Dy3Ga5O12 (DyGG) in Ia-3d, (1 0 0) slab | ML-r2SCAN (remark: 4f levels left out) | E_vac − E_VBM: 5.99 eV
LiZrCoCa3 in P-3m1, (20-21) surface | ML-r2SCAN | surface energy σ: 0.54 J m-2
Ca2CrNbO6(0 1 0) slab in P2_1/c, from the bulk band edges | ML-HSE06 | E_vac − E_VBM: 6.77 eV
cubic scandium monosulfide (100)/cubic gallium phosphide (111)B stack | ML-r2SCAN+rVV10 (remark: this method failed a lab check) | work per unit area to separate the interface into two free surfaces: 1.27 J m-2
Hf7W in P-4m2 | ML-r2SCAN | estimated band gap Eg: 0.00 eV
ZrS2 in C2/m, (20-1) surface | ML-r2SCAN | r²SCAN adsorption energy of OH: 0.87 eV
PbGa3Te4 in C2/m | ML-r2SCAN (remark: without LO-TO splitting) | highest Γ-point phonon frequency: 253 1/cm
Cu3Ir6Pd2F32 in P1 | ML-r2SCAN | shear elastic modulus: 18.2 GPa
indium phosphide/In0.0625Al0.25Ga0.6875As, coherently strained to (110)-oriented Ge | ML-HSE06 + SOC (remark: this method failed a lab check) | barrier height for holes going from InP to In0.0625Al0.25Ga0.6875As: -0.13 eV
CsBiO2 in C2/c, vacancy-mediated O self-diffusion, ion charge: -2, path: the easiest | ML-r2SCAN on a learned potential's paths | activation energy for migration: 0.53 eV
Pb4HfTi3O12 in I4mm, vacancy-mediated Pb self-diffusion, ion charge: 2, path: the easiest | ML-HSE06 on a learned potential's paths | activation energy for migration: 2.81 eV
ScZr2N3 in I4/mmm | ML-r2SCAN | free-carrier plasma frequency: 6.70 eV
Fd-3m ZrW2(111) on F-43m YPtSb(100) | ML-r2SCAN+rVV10 with HSE06 band edges (remark: this method failed a lab check) | n-type Schottky barrier: 0.72 eV
MgHgPtO4 in Imma | ML-r2SCAN | enthalpy of formation: -1.25 eV per atom
(NH4)2HAsO4 in P2_1/c, interstitial S atom | an ML model of the study of a defect (r2SCAN, against HSE06's band edges) (remark: further charges may be stable) | defect formation energy at mid-gap under the most favorable growth conditions: 3.14 eV
C8H20Cl2S2O3Pt in P-1 | ML-r2SCAN+rVV10 | enthalpy of formation: -0.36 eV per atom
cubic gadolinium antimonide (100) contact on orthorhombic AgCd2GaS4(100) | ML-r2SCAN+rVV10 with HSE06 band edges (remark: this method failed a lab check; 4f levels left out) | n-type Schottky barrier: 0.49 eV
tantalum nitride (100) contact to 1L WSi2N4 | ML-r2SCAN+rVV10 with HSE06 band edges (remark: this method failed a lab check) | n-type Schottky barrier: 0.09 eV
Ni2P on AlGaN2(000-1) | ML-r2SCAN | interfacial energy per unit area (γ_int): 1.68 J m-2
trigonal tin disulfide (0001)/tetragonal copper indium sulfide (110) heterojunction | ML-r2SCAN+rVV10 with HSE06 band edges | barrier height for holes going from SnS2 to CuInS2: -1.48 eV
LaGaO3 (lanthanum gallium oxide) in R-3c, La/Ga site exchange, charge: 0 | ML-r2SCAN | formation energy of a close antisite pair: 6.28 eV
Fd-3m LaRh2(100) on Pnma SrH2(100) | ML-r2SCAN+rVV10 with HSE06 band edges (remark: this method failed a lab check) | n-type Schottky barrier: 1.46 eV
tetragonal tin(100)/orthorhombic magnesium tetraboride (001) stack | ML-r2SCAN+rVV10 (remark: this method failed a lab check) | work per unit area to separate the interface into two free surfaces: 1.67 J m-2
Sc2GeSe4 in Fd-3m, substitutional N impurity at the Se site, Δμ at the growth limit of lowest defect ΔHf | ML-r2SCAN+rVV10 with HSE06 band edges (remark: further charges may be stable) | defect formation energy E^f for a mid-gap Fermi level: 1.13 eV